ML estimates for materials that may not exist (not simulated directly):

Task: estimate the ML-DFT (r2SCAN) result for Al4Bi2B2As2O17 (Cc).
Answer: electron effective mass 1.19 m₀

Q: What does ML-r2SCAN with HSE06 band edges give for Mg2Cu in contact with AlGaAs2(001) (remark: this method failed a lab check)?
A: The Schottky barrier to the conduction band is 0.77 eV.

Q: What does ML-DD-RSH-CAM give for zirconium on the zinc site in CdZnHfS4 (Imma) (remark: further charges may be stable)?
A: The transition level ε(0/+) measured from the VBM is 2.00 eV.

Q: What does ML-HSE06+SOC give for Al0.8125Ga0.1875As/MgS on In0.375Al0.625As(001) (remark: this method failed a lab check)?
A: The CBO (MgS − Al0.8125Ga0.1875As) is 0.23 eV.

Q: What does ML-r2SCAN+rVV10 give for RbKB2Cl8 (P-3)?
A: The valence-band hole effective mass is 6.7 m₀.

Q: What does ML-DFT (r2SCAN) give for yttrium metaborate (P2_1)?
A: The r2SCAN-BTE orientationally averaged lattice thermal conductivity at 300 K in the isotopically pure limit is 6.0 W m-1 K-1.

Task: estimate the ML-r2SCAN+rVV10 result for C15H12S4 (P2_12_12).
Answer: estimated energy band gap 2.35 eV

Task: estimate the ML-DFT (r2SCAN) result for HfFeC (P-62m).
Answer: bare plasma frequency ωpl 2.43 eV

Task: estimate the ML-r2SCAN+rVV10 with HSE06 band edges result for Fm-3m Na2Te(110) on P63/mmc GaSe(0001).
Answer: VBO (Na2Te − GaSe) 0.36 eV

Task: estimate the ML-DFT (r2SCAN) result for glassy (HfO2)0.331(TiO2)0.309(ZrO2)0.254(La2O3)0.105 (remark: a learned potential made the glass).
Answer: zero-frequency dielectric constant 23.3

Task: estimate the ML-DFT (r2SCAN) result for Ti3Cr18Mo4C10 (P1).
Answer: shear modulus G 137 GPa

Q: What does ML-r2SCAN+rVV10 with HSE06 band edges give for chlorine on the tellurium site in barium ditelluride (I4/mcm) (remark: further charges may be stable)?
A: The transition level ε(0/+) measured from the VBM is 0.05 eV.

Q: What does ML-r2SCAN+rVV10 give for the (001) surface of Hf28Th14Al14Cr9In7 (P-1)?
A: The E_surf is 1.78 J/m².

Task: estimate the ML-r2SCAN+rVV10 with HSE06 band edges result for a cubic Nb3Pt(110)/trigonal CaMg2N2(10-11) Schottky contact (remark: this method failed a lab check).
Answer: Schottky barrier to the conduction band 1.20 eV

Q: What does ML-hybrid DFT (HSE06) give for AgNb(PO4)2(40-1) (C2/m) (from the bulk band edges)?
A: The ionization potential is 8.68 eV.

Task: estimate the ML-r2SCAN+rVV10 result for MgNi3Al2(001) (P4/mmm).
Answer: E_surf 1.87 J/m²

Q: What does ML-r2SCAN+rVV10 give for CaY2Pd2(001) (I4/mmm)?
A: The work function Φ is 2.88 eV.

Task: estimate the ML-r2SCAN+rVV10 with HSE06 band edges result for the Cr(110)/1L-PtTe2 junction (remark: this method failed a lab check).
Answer: Schottky barrier to the conduction band 1.03 eV

Task: estimate the ML model of a dielectric-dependent hybrid+SOC result for K0.5Na0.5NbO3/Sr0.5Pb0.5SnO3 on BaSn0.75Ge0.25O3(001) (remark: this method failed a lab check).
Answer: CBO (Sr0.5Pb0.5SnO3 − K0.5Na0.5NbO3) 0.67 eV

Q: What does ML-DFT (r2SCAN) give for KLu2TaO6 (C2/m)?
A: The estimated energy band gap is 4.54 eV.

Q: What does ML-r2SCAN+rVV10 give for CsCdH2(111) (P4/mbm)?
A: The ionization potential is 3.26 eV.

Q: What does ML-hybrid DFT (HSE06) give for Rb2Tb2HgPbI6 (P1) (remark: 4f levels left out)?
A: The estimated energy band gap is 2.22 eV.

Q: What does ML-r2SCAN+rVV10 give for amorphous Nb85Zr15 oxynitride with 50% N (remark: a learned potential made the glass)?
A: The Young's modulus of elasticity is 132 GPa.

Q: What does ML-DFT (r2SCAN) give for amorphous W81Te19 (remark: a learned potential made the glass)?
A: The density (d) is 15.06 g/cc.